Task: estimate the ML-r2SCAN+rVV10 result for Er2LuNb9O27 (P-1, #2).
Answer: average electron effective mass 2.4 mₑ